Estimates for ideal, clean interfaces

NaBr(100) with a TmAu(110) overlayer by ML-r2SCAN+rVV10 (remark: this method failed a lab check: work of separation) → work of separation per unit area 0.51 J/m2
Pm-3m MgPd(110) on Fm-3m LaTe(100) by ML-r2SCAN+rVV10 → work of separation per unit area 1.48 J/m2